Estimates, from a fitted model

Each compound, then its ML-estimated Debye temperature [K]
EuSi3W: 344
Tm2MgSi2: 381
Nb0.77Hf0.23 (Im-3m): 220
Nd0.75Pr0.25 (P6_3/mmc): 155
Fe0.2Co0.8P2: 693
TaNbS2: 360
LiV2Ga: 413
SmYS: 282